ML-r²SCAN+U+rVV10 predicts that W₄Ag₉Cs₂Cl₂₇ (#9) has a hole mass of 5.7 m_e.